ML-HSE06 predicts that a Sb substitutional on As in ScAsO3 (#167) (remark: further charges may be stable) has a charge-state transition level (−/0) referenced to the VBM of 3.48 eV.
ML-r2SCAN with HSE06 band edges gives a Fe substitutional on Ga in GaAl2P3 (#9) (remark: further charges may be stable) a charge-state transition level (−/0) referenced to the VBM of 1.25 eV.